monolayer SnSe2 on NbS2; ML-r2SCAN+rVV10; unrelaxed interfacial cleavage energy: 0.27 J/m^2
Ti2CCl2/1L-WS2 contact; ML-r2SCAN+rVV10; unrelaxed interfacial cleavage energy: 0.30 J/m^2
monolayer Bi2Te3 on IrO2(110); ML-r2SCAN+rVV10; unrelaxed interfacial cleavage energy: 1.39 J/m^2
monolayer WSSe (Se side down) on In(001); ML-r2SCAN+rVV10; unrelaxed interfacial cleavage energy: 0.38 J/m^2
monolayer antimonene on NiSi2(111); ML-r2SCAN+rVV10; unrelaxed interfacial cleavage energy: 0.79 J/m^2
Ga (010)/1L-ZrSe3 contact; ML-r2SCAN+rVV10; unrelaxed interfacial cleavage energy: 1.26 J/m^2
NiSi2 (110)/1L-GaS contact; ML-r2SCAN+rVV10; unrelaxed interfacial cleavage energy: 0.31 J/m^2
monolayer BiOCl on V(100); ML-r2SCAN+rVV10; unrelaxed interfacial cleavage energy: 2.47 J/m^2
NiAl (110)/1L-MoTe2 contact; ML-r2SCAN+rVV10; unrelaxed interfacial cleavage energy: 0.78 J/m^2
Cd (0001)/1L-MoSSe (S side down) contact; ML-r2SCAN+rVV10; unrelaxed interfacial cleavage energy: 0.51 J/m^2
monolayer SnS2 on Al(100); ML-r2SCAN+rVV10; unrelaxed interfacial cleavage energy: 7.55 J/m^2
Os (0001)/1L-SnS2 contact; ML-r2SCAN+rVV10; unrelaxed interfacial cleavage energy: 5.95 J/m^2
monolayer α-In2Se3 (octahedral In down) on Au(111); ML-r2SCAN+rVV10; unrelaxed interfacial cleavage energy: 0.72 J/m^2
Co (10-10)/1L-arsenene contact; ML-r2SCAN+rVV10; unrelaxed interfacial cleavage energy: 2.03 J/m^2
VN (100)/1L-WSi2N4 contact; ML-r2SCAN+rVV10; unrelaxed interfacial cleavage energy: 0.43 J/m^2
Bi (01-12)/1L-MoSi2N4 contact; ML-r2SCAN+rVV10; unrelaxed interfacial cleavage energy: 0.29 J/m^2